# Properties predicted by machine learning for real and hypothetical materials

Calculations on cubic GaSb(110)/orthorhombic PtSi(011) with ML-r2SCAN+rVV10 (remark: this method failed a lab check) yield a work per unit area to separate the interface into two free surfaces of 1.4 J m-2.
Calculations on a P vacancy (V_P) in CaMg₇Si₂P₈ (P2₁2₁2, orthorhombic) with ML-HSE06 hybrid DFT (remark: further charges may be stable) yield a (0/-1) level relative to the valence band maximum of 1.7 eV.
Calculations on cubic AlP(110) on a cubic Mg₂Sn(110) substrate with ML-r2SCAN+rVV10 with HSE06 band edges yield a valence band discontinuity ΔE_v (positive if higher in AlP) of -1.6 eV.
With ML-r2SCAN meta-GGA, we obtain for a (001) slab of Nb₃Ir (P4/nmm, tetragonal) a workfunction of 4.4 eV.
Calculations on melt-quenched amorphous La₃₀.₃Hf₁₃O₂₇.₂N₂₉.₅ with ML-r2SCAN+rVV10 (remark: a learned potential made the glass) yield a density (d) of 7.1 g/cm^3.
With ML-r2SCAN+U, we obtain for FeSnSbO₆ (P3̄1c, trigonal) (T = 300 K) an isotopically pure lattice thermal conductivity of 14 W/m-K.
With ML-r2SCAN meta-GGA, we obtain for a (101̄4) slab of YZrMnNi₃ (R3m, rhombohedral) an E_ad of H using r²SCAN of -1.0 eV.
With ML-r2SCAN meta-GGA, we obtain for TaNb₄Ni₂H₄Au (Cmce, orthorhombic) a bulk modulus of 201 GPa.